Surrogate-model predictions

At the surrogate hybrid DFT (HSE06) level, the complex formed by Sn on the Hf site and Ag on the Hf site in monoclinic HfO2 (space group P2_1/c) shows a binding energy (positive if they attract) (Fermi level at mid-gap) of 0.17 eV.
At the ML-hybrid DFT (HSE06) level, Cl on C's site next to O on C's site in 3C-SiC (space group F-43m) shows a binding energy (positive if they attract) (Fermi level at mid-gap) of -0.79 eV.